Zn(0001) on top of NaCl(001); ML-r²SCAN+rVV10 with HSE06 band edges; Schottky barrier to the conduction band 3.07 eV
CuAu(101) on ZnWO4(010) (wolframite structure); ML-r²SCAN+rVV10 with HSE06 band edges; Schottky barrier to the conduction band 0.89 eV
Ir(001) on top of KCl(001); ML-r²SCAN+rVV10 with HSE06 band edges; Schottky barrier to the conduction band 3.19 eV
W(110) on top of CaSnO3(001); ML-r²SCAN+rVV10 with HSE06 band edges; Schottky barrier to the conduction band 0.24 eV
Pt3Sn(111) on top of α-silicon nitride-type Si3N4(0001); ML-r²SCAN+rVV10 with HSE06 band edges; Schottky barrier to the conduction band 4.48 eV
Na(110) on top of CaCO3(10−14); ML-r²SCAN+rVV10 with HSE06 band edges; Schottky barrier to the conduction band 1.92 eV
W(110) on ZnO(10−10) (wurtzite structure); ML-r²SCAN+rVV10 with HSE06 band edges; Schottky barrier to the conduction band -0.18 eV
K(110) on Al2O3(100) (β-gallia structure); ML-r²SCAN+rVV10 with HSE06 band edges; Schottky barrier to the conduction band 0.93 eV
Nb(110) on top of BaF2(111); ML-r²SCAN+rVV10 with HSE06 band edges; Schottky barrier to the conduction band 2.29 eV
Pb(111) on top of YTaO4(−111); ML-r²SCAN+rVV10 with HSE06 band edges; Schottky barrier to the conduction band 1.48 eV
Au(111) on top of Li2O(110); ML-r²SCAN+rVV10 with HSE06 band edges; Schottky barrier to the conduction band 4.33 eV
Bi(0001) on top of Li-terminated LiAlO2(101); ML-r²SCAN+rVV10 with HSE06 band edges; Schottky barrier to the conduction band 3.41 eV
Re(0001) on top of V2O5(001); ML-r²SCAN+rVV10 with HSE06 band edges; Schottky barrier to the conduction band 0.46 eV
Ca(111) on top of PbWO4(001); ML-r²SCAN+rVV10 with HSE06 band edges; Schottky barrier to the conduction band 0.78 eV
V(110) on top of MgSiN2(010); ML-r²SCAN+rVV10 with HSE06 band edges; Schottky barrier to the conduction band 2.39 eV
Cu3Au(111) on top of LaOBr(001); ML-r²SCAN+rVV10 with HSE06 band edges; Schottky barrier to the conduction band 1.72 eV
Co(0001) on top of baddeleyite-type HfO2(−111); ML-r²SCAN+rVV10 with HSE06 band edges; Schottky barrier to the conduction band 2.09 eV
Pd(001) on PbO(001) (litharge structure); ML-r²SCAN+rVV10 with HSE06 band edges; Schottky barrier to the conduction band 0.94 eV
Ga(010) on top of β-silicon nitride-type Si3N4(10−10); ML-r²SCAN+rVV10 with HSE06 band edges; Schottky barrier to the conduction band 3.30 eV
Cr(110) on top of Sr-terminated SrHfO3(010); ML-r²SCAN+rVV10 with HSE06 band edges; Schottky barrier to the conduction band 1.84 eV
Mg(0001) on top of YAlO3(100); ML-r²SCAN+rVV10 with HSE06 band edges; Schottky barrier to the conduction band 2.41 eV
Rh(001) on ZnO(11−20) (wurtzite structure); ML-r²SCAN+rVV10 with HSE06 band edges; Schottky barrier to the conduction band 0.36 eV
RuAl(110) on top of 4H-type SiC(10−10); ML-r²SCAN+rVV10 with HSE06 band edges; Schottky barrier to the conduction band 1.75 eV
Mg(0001) on top of YAlO3(001); ML-r²SCAN+rVV10 with HSE06 band edges; Schottky barrier to the conduction band 2.58 eV